Estimates for ideal, clean interfaces

At the ML-r²SCAN+rVV10 level, SrPd2 (111) [Fd-3m] grown on ZnSnF6 (01-12) [R-3] (remark: this method failed a lab check: work of separation) shows a work of separation W_sep of 2.12 J/m^2.

At the ML-r²SCAN+rVV10 level, CsAu (110) [Pm-3m] grown on Xe (100) [Fm-3m] shows a work of separation W_sep of 0.2 J/m^2.

According to ML-r²SCAN+rVV10, ScRh3 (111) [Pm-3m] grown on HgCdTe2 (001) [P-4m2] [zincblende (100)] (remark: this method failed a lab check: work of separation) has a work of separation W_sep of 1.79 J/m^2.

According to ML-r²SCAN+rVV10, Pm-3m NbRh3(100) on P4mm PbTiO3(210) (remark: this method failed a lab check: work of separation) has a work of separation W_sep of 2.47 J/m^2.

According to ML-r²SCAN+rVV10, Rh (110) [Fm-3m] grown on CaTiO3 (100) [Pnma] (remark: this method failed a lab check: work of separation) has a work of separation W_sep of 1.58 J/m^2.

According to ML-r²SCAN+rVV10, Pm-3m FeNi3(100) on Immm Ti3B4(001) has a work of separation W_sep of 4.29 J/m^2.

At the ML-r²SCAN+rVV10 level, W5Si3 (110) [I4/mcm] grown on Ni3Si (110) [Pm-3m] shows a work of separation W_sep of 5.45 J/m^2.

At the ML-r²SCAN+rVV10 level, TiN (100) [Fm-3m] grown on VTc (111) [Pm-3m] shows a work of separation W_sep of 3 J/m^2.

At the ML-r²SCAN+rVV10 level, YPt2 (110) [Fd-3m] grown on Te (10-10) [P3_121] (remark: this method failed a lab check: work of separation) shows a work of separation W_sep of 1.91 J/m^2.

According to ML-r²SCAN+rVV10, Ga2AsP (001) [P-4m2] [zincblende (100)] grown on Bi2GeO5 (100) [Cmc2_1] has a work of separation W_sep of 1.53 J/m^2.

According to ML-r²SCAN+rVV10, P4/mmm TiAlN2(001) [rock salt (100)] on I4/mmm K2MgH4(001) (remark: this method failed a lab check: work of separation) has a work of separation W_sep of 0.88 J/m^2.

At the ML-r²SCAN+rVV10 level, ZnCl2 (010) [Pna2_1] grown on ZrO2 (100) [P4_2/nmc] shows a work of separation W_sep of 0.96 J/m^2.